Machine-learning estimates for real and hypothetical materials (not first-principles results).

With ML-DFT-HSE06, we obtain for Mg on the Ga site (Mg_{Ga}) in AlCu2GaTe4 in I-4 (remark: further charges may be stable) a (0/-1) CTL above the VBM of 0.03 eV.

Calculations on C on the N site (C_{N}) in CuN2P in I-42d with ML-r2SCAN with HSE06 band edges (remark: further charges may be stable) yield a (0/-1) CTL above the VBM of 1.59 eV.

With ML-r2SCAN with HSE06 band edges, we obtain for P on the Te site (P_{Te}) in Ba2O6SrTe in R-3 (remark: further charges may be stable) a (0/-1) CTL above the VBM of 1.68 eV.

Calculations on C on As's site in Ge2SiAs3 in C2/m with ML-DFT-HSE06 (remark: further charges may be stable) yield a (0/-1) CTL above the VBM of 0.09 eV.

Calculations on C on the O site (C_{O}) in GeO3Sr in Pm-3m with ML-r2SCAN with HSE06 band edges (remark: further charges may be stable) yield a (0/-1) CTL above the VBM of 2.42 eV.

With ML-DD-RSH-CAM, we obtain for a missing F atom (v_{F}) in Bi7F9O6 in Aem2 (remark: further charges may be stable) a (0/-1) CTL above the VBM of 4.88 eV.

Calculations on a missing Nb atom (v_{Nb}) in Cl9Cs5Ir4Nb2 in Immm with ML-DD-RSH-CAM (remark: further charges may be stable) yield a (0/-1) CTL above the VBM of 1.05 eV.

Calculations on N on the Se site (N_{Se}) in In7Lu2S4Se7Sn in Amm2 with ML-DFT-HSE06 (remark: further charges may be stable) yield a (0/-1) CTL above the VBM of 0.15 eV.

Calculations on a missing As atom (v_{As}) in As2Bi4O11 in P-1 with ML-DFT-HSE06 (remark: further charges may be stable) yield a (0/-1) CTL above the VBM of 1.47 eV.

With ML-DD-RSH-CAM, we obtain for Li on the Mg site (Li_{Mg}) in BaMgO2 in Cmcm (remark: further charges may be stable) a (0/-1) CTL above the VBM of 2.02 eV.

Calculations on Nb on the Zr site (Nb_{Zr}) in O8Sr2Zr3 in C2/m with ML-r2SCAN with HSE06 band edges (remark: further charges may be stable) yield a (0/-1) CTL above the VBM of 4.84 eV.

With ML-DD-RSH-CAM, we obtain for Nb on the Mo site (Nb_{Mo}) in MoTe2 in P-6m2 (remark: further charges may be stable) a (0/-1) CTL above the VBM of 0.20 eV.